Predictions of a model fitted to DFT for known or invented materials (not simulated directly)

## P4/mcc TaTe4(110)/P42/mnm GeO2(100) interface, lattice match 3
ML-r2SCAN+rVV10 with HSE06 band edges results
remark: this method failed a lab check
electron barrier: -0.11 eV

## Fm-3m Cu(111)/P4/nmm LaCuOS(001) interface
ML-r2SCAN+rVV10 with HSE06 band edges results
remark: this method failed a lab check
electron barrier: 1.97 eV

## Pnma Pd3B(001) on Fd-3m ZnGa2O4(110)
ML-r2SCAN+rVV10 with HSE06 band edges results
remark: this method failed a lab check
electron barrier: 1.08 eV

## Pm-3n V3Ge(110)/P42/mnm SnO2(110) interface
ML-r2SCAN+rVV10 with HSE06 band edges results
remark: this method failed a lab check
electron barrier: -0.52 eV

## P63/mmc NiAs(10-10)/Pnma SrZrO3(010) interface
ML-r2SCAN+rVV10 with HSE06 band edges results
remark: this method failed a lab check
electron barrier: 2.20 eV

## P63/mcm Y5Si3(10-10)/Pa-3 PtAs2(100) interface
ML-r2SCAN+rVV10 with HSE06 band edges results
remark: this method failed a lab check
electron barrier: 0.33 eV

## P63/mmc Ru2B3(10-12)/Pnma Sb2S3(100) interface
ML-r2SCAN+rVV10 with HSE06 band edges results
remark: this method failed a lab check
electron barrier: 0.85 eV

## Fm-3m Al(100) on Pnma ThSe2(100)
ML-r2SCAN+rVV10 with HSE06 band edges results
remark: this method failed a lab check
electron barrier: -0.12 eV

## Pm-3m AuZn(111)/P63/m Si3N4(10-10) interface
ML-r2SCAN+rVV10 with HSE06 band edges results
remark: this method failed a lab check
electron barrier: 3.98 eV

## P4/mmm MnPt(110)/P63/mmc K3Sb(10-10) interface, lattice match 2
ML-r2SCAN+rVV10 with HSE06 band edges results
remark: this method failed a lab check
electron barrier: -0.03 eV

## P-6m2 NbN(10-10)/P21/c HfO2(10-1) interface
ML-r2SCAN+rVV10 with HSE06 band edges results
remark: this method failed a lab check
electron barrier: 2.94 eV

## Fm-3m La(100) on Fm-3m CdF2(111)
ML-r2SCAN+rVV10 with HSE06 band edges results
remark: this method failed a lab check
electron barrier: 0.08 eV

## Cmcm VB(010)/I4/mmm Ba2ZnN2(001) interface
ML-r2SCAN+rVV10 with HSE06 band edges results
remark: this method failed a lab check
electron barrier: 0.08 eV

## Cmcm Fe3Al2Si4(010)/F-43m InSb(100) interface
ML-r2SCAN+rVV10 with HSE06 band edges results
remark: this method failed a lab check
electron barrier: -0.06 eV

## I4/mmm HfH2(101) on I-42d MgGeAs2(001)
ML-r2SCAN+rVV10 with HSE06 band edges results
remark: this method failed a lab check
electron barrier: 0.97 eV

## Fm-3m Pd(100) on F-43m AlP(110)
ML-r2SCAN+rVV10 with HSE06 band edges results
remark: this method failed a lab check
electron barrier: 0.88 eV

## P-3m1 Sc2C(10-10)/Cc Cu2GeS3(010) interface
ML-r2SCAN+rVV10 with HSE06 band edges results
remark: this method failed a lab check
electron barrier: 0.20 eV

## P63/mmc Mg(0001)/I-42d ZnSnP2(110) interface
ML-r2SCAN+rVV10 with HSE06 band edges results
remark: this method failed a lab check
electron barrier: 0.74 eV

## Pmmn Cu3Al(100) on Pm-3m Ca3SnO(110)
ML-r2SCAN+rVV10 with HSE06 band edges results
remark: this method failed a lab check
electron barrier: 0.66 eV

## Pnma PtSi(011)/P4/nmm SrTiN2(001) interface
ML-r2SCAN+rVV10 with HSE06 band edges results
remark: this method failed a lab check
electron barrier: 0.12 eV

## P21/c Pt5Se4(001) on Fm-3m MgO(100)
ML-r2SCAN+rVV10 with HSE06 band edges results
remark: this method failed a lab check
electron barrier: 4.91 eV

## Fd-3m NdPt2(111)/Ia-3 Mg3P2(110) interface
ML-r2SCAN+rVV10 with HSE06 band edges results
remark: this method failed a lab check; 4f levels left out
electron barrier: 0.46 eV

## Fm-3m Cu(111)/R-3m SrZrN2(10-14) interface
ML-r2SCAN+rVV10 with HSE06 band edges results
remark: this method failed a lab check
electron barrier: -0.01 eV

## I4/mcm Hf2Si(211) on F-43m InAs(110)
ML-r2SCAN+rVV10 with HSE06 band edges results
remark: this method failed a lab check
electron barrier: -0.45 eV